amorphous zirconium lanthanum oxynitride (La/(Zr+La) = 0.35, N/(N+O) = 0.95) was studied in ML-r²SCAN (remark: a learned potential made the glass), where its static relative permittivity εr equals 28.
Within ML-r²SCAN, Ca1 Cs3 H11 La1 Na3 in R3 is found to have a hole effective mass of 2.7 m₀.
Within ML-r²SCAN, the (01-18) surface of ZnBeS2 in R3m is found to have a surface energy per unit area of 0.6 J/m^2.
Cl3 Li1 S1 Ti1 in P21 was studied in ML-HSE, where its optical permittivity ε_opt equals 4.2.